Predictions of a model fitted to DFT for possibly hypothetical materials:

Calculations on P-3m1 PdTe2(0001) on Fm-3m ZrO2(111) with ML-r2SCAN+rVV10 with HSE06 band edges (remark: this method failed a lab check) yield an electron barrier of 1.98 eV. With ML-r2SCAN, we obtain for the (10-11) surface of Y2Cu5Zn12 [R-3m] a work function of 4.08 eV. With ML-r2SCAN, we obtain for Li2CrTi2S6 [#12] a formation energy of -1.47 eV per atom. With ML-r2SCAN, we obtain for the (001) surface of FeGaSbS4 [Amm2] a surface energy of 0.15 J/m².